Estimates for ideal, clean interfaces

estimated r²SCAN+rVV10 predicts that a film of K(110) on C-ended Ti$_{3}$AlC(111) (antiperovskite type) (remark: this method has passed no lab check, and failed one on pairs that react) has a separation work of 1.27 J m⁻².

estimated r²SCAN+rVV10 gives P63/mmc Ti2InN(0001) on I4/mmm ZrH2(101) an ideal work of separation (W$_{sep}$) of 3.21 J m⁻².

estimated r²SCAN+rVV10 gives a cubic Ca$_{3}$BiN(110)/orthorhombic ScAlN$_{2}$(110) [wurtzite (10-10)] stack an ideal work of separation (W$_{sep}$) of 1.56 J m⁻².

estimated r²SCAN+rVV10 gives a zircon-type YVO$_{4}$(100)/cubic ZrO$_{2}$(111) stack an ideal work of separation (W$_{sep}$) of 1.21 J m⁻².